ML-r²SCAN+rVV10 gives amorphous TiZrYSiOx (Ti:Zr:Y:Si = 45:32:12:11) (remark: a learned potential made the glass) a density of 4.46 g/cm³. ML-r²SCAN predicts that amorphous W–Ti (77 at.% W and 23 at.% Ti) (remark: a learned potential made the glass) has a density of 15.44 g/cm³. ML-r²SCAN+rVV10 predicts that amorphous Hf-Ba-O-N (cation ratio Hf:Ba = 86:14, N/(N+O) = 0.41) (remark: a learned potential made the glass) has a density of 9.08 g/cm³. ML-r²SCAN+rVV10 predicts that amorphous Si-Al-B-Sr-O-N (cation ratio Si:Al:B:Sr = 72:11:11:6, N/(N+O) = 0.62) (remark: a learned potential made the glass) has a density of 2.89 g/cm³.